Neural-network predictions for known or invented materials (not calculations)

a (102̄)-oriented AgRhO₂ surface [P2/m] was studied in ML-r2SCAN, where its H adsorption energy (r2SCAN) equals -0.92 eV.
Within ML-RPBE, the (100) surface of Zr3Ni4P4 [Immm] is found to have an E_ads(N) from RPBE of -0.85 eV.
Within ML-r2SCAN, a (010)-oriented Y₂Co₂In surface [Cmmm] is found to have a S adsorption energy (r2SCAN) of -3.24 eV.
The (11-1) surface of FrTaAt6 [C2/c] was studied in ML-RPBE, where its E_ads(O) from RPBE equals 1.45 eV.
Within ML-RPBE, a (102)-oriented Mg₃Pd₁₂Al surface [P4/mmm] is found to have an E_ads(N) from RPBE of 0.44 eV.
a (210)-oriented TiPdGe surface [Pnma] was studied in an ML model of the study of adsorption in HSE06 (starting from r²SCAN's structures), where its ΔE_H* (HSE06) equals -0.56 eV.
Within ML-r2SCAN, the (116) surface of Ca2Pd4Ge3 [Cmce] is found to have a H₂O adsorption energy using the regularized-restored SCAN (r²SCAN) functional of -0.80 eV.
a (210)-oriented TiRuP surface [Pnma] was studied in ML-RPBE, where its E_ads(O) from RPBE equals -0.96 eV.
Within ML-RPBE, a (211)-oriented TiAu₁₂Cu₃ surface [Im3̄m] is found to have an E_ads(N) from RPBE of 0.19 eV.
Within ML-r2SCAN, the (01-12) surface of Ti2Pd3Cu [P-3m1] is found to have a H adsorption energy (r2SCAN) of -0.71 eV.
a (101̄0)-oriented BaSn₃ surface [P3m1] was studied in ML-RPBE, where its E_ads(O) from RPBE equals -0.04 eV.
The (10-11) surface of Li2BaCa2Si2 [R-3m] was studied in an ML model of the study of adsorption in HSE06 (starting from r²SCAN+rVV10's structures), where its HSE06 adsorption energy of CO equals -1.09 eV.